# Estimates from a network trained on simulations for materials that may not exist (not simulated directly)

## PdCs2Se8 [I41/acd]
ML-r2SCAN + spin-orbit coupling results
spin splitting ΔEVB: 0.00 meV

## RbCrUO6(NO3) [P21/c]
ML-r2SCAN + spin-orbit coupling results
spin splitting ΔEVB: 0.00 meV

## C14H10O2 [P-1]
ML-r2SCAN + spin-orbit coupling results
spin splitting ΔEVB: 0.00 meV

## CaAsF10Al [Pnma]
ML-r2SCAN + spin-orbit coupling results
spin splitting ΔEVB: 0.00 meV

## Rb2NpSI5 [I4mm]
ML-r2SCAN + spin-orbit coupling results
spin splitting ΔEVB: 0.47 meV

## SrLaAgS3 [P21/m]
ML-r2SCAN + spin-orbit coupling results
spin splitting ΔEVB: 0.00 meV

## CaMgSi2P4 [I-4]
ML-r2SCAN + spin-orbit coupling results
spin splitting ΔEVB: 0.00 meV

## C2H2TlClN2Se2 [P212121]
ML-r2SCAN + spin-orbit coupling results
spin splitting ΔEVB: 10.34 meV

## C26H36Be2N2S6 [P-1]
ML-r2SCAN + spin-orbit coupling results
spin splitting ΔEVB: 0.00 meV

## As16H14BN6Li [P21]
ML-r2SCAN + spin-orbit coupling results
spin splitting ΔEVB: 10.88 meV

## Ti5H5S3Cl5O2 [Pna21]
ML-r2SCAN + spin-orbit coupling results
spin splitting ΔEVB: 0.70 meV

## KZr2(VO4)3 [R-3c]
ML-r2SCAN + spin-orbit coupling results
spin splitting ΔEVB: 0.00 meV

## Hg6TlSe4Br5 [I4/m]
ML-r2SCAN + spin-orbit coupling results
spin splitting ΔEVB: 0.00 meV

## Ba7Cl2F12 [P-6]
ML-r2SCAN + spin-orbit coupling results
spin splitting ΔEVB: 0.15 meV

## ThBa3Na2S6 [C2/m]
ML-r2SCAN + spin-orbit coupling results
spin splitting ΔEVB: 0.00 meV

## C17H14AgFW2O5 [P21/m]
ML-r2SCAN + spin-orbit coupling results
spin splitting ΔEVB: 0.00 meV